Surrogate-model predictions

crystal  theory  remark  work of separation [J m⁻²]
Mg2GeO4(111)/CsCuO(110) junction  estimated r²SCAN+rVV10  -  0.84
Sc5Si3(0001)/Pd(110) junction  estimated r²SCAN+rVV10  -  5.1
Ta2GaC(0001)/Ba2MgWO6(111) junction  estimated r²SCAN+rVV10  this method failed a lab check: work of separation  1.49
tetragonal MoO2(100)/TiH2(101) junction  estimated r²SCAN+rVV10  -  2.48
Au(100)/cubic PbTiO3(100) junction  estimated r²SCAN+rVV10  this method failed a lab check: work of separation  0.88
Ta2B(101)/NaF(100) junction  estimated r²SCAN+rVV10  this method failed a lab check: work of separation  0.74
FeNi3(100)/Fe2B(001) junction  estimated r²SCAN+rVV10  -  5.66
Cmcm YSi(010) on Pm-3m ScRh3(110)  estimated r²SCAN+rVV10  -  4.16
P63/mmc Tc(0001) on Pa-3 MgTe2(110)  estimated r²SCAN+rVV10  this method failed a lab check: work of separation  2.07
Pm-3m LaCd(111) on P63mc BeO(0001)B  estimated r²SCAN+rVV10  this method failed a lab check: work of separation  1.91
HfH2(112)/WSe2(0001) junction  estimated r²SCAN+rVV10  this method failed a lab check: work of separation  0.96
BaZrN2(001)/Cs2TeCl6(110) junction  estimated r²SCAN+rVV10  -  0.51